Estimates, from a fitted model

# ML-estimated Debye temperature [kelvin]; ML-estimated thermal conductivity [W/m·K]; ML-estimated enthalpy of formation from the elements [eV/atom]; ML-estimated bulk modulus B [GPa]; ML-estimated elastic modulus [GPa]
DyV6In6, 352 4.0 -0.16 110 161
Sr2VFeO6, 467 3.6 -2.75 150 168
Ga7.6Sn0.4BIr4, 292 11 -0.41 170 169
Nb2PbC, 297 25 -0.39 160 183
Au0.3Nb0.05Ta0.95S2, 230 2.7 -1.07 90 102
B2Ir2O7, 534 22 -1.64 250 289
GeSb0.98Pd0.02, 237 14 -0.02 49 68
Ho6CdSb2, 220 4.9 -0.71 61 91
V0.2Co0.8, 476 25 -0.08 190 240
BaIn5Pd2, 210 24 -0.59 64 75
PHgSe2, 137 1.3 -0.20 24 28.6
Sm3Fe5O12, 500 4.8 -2.56 160 182
Pr6Zr7O23, 518 2.2 -3.83 160 222
Pr2Pt2O7, 412 5.0 -2.17 190 207
Nb4InNi, 338 13 -0.15 180 197
Mn0.07Pt3.93, 239 53 -0.01 290 175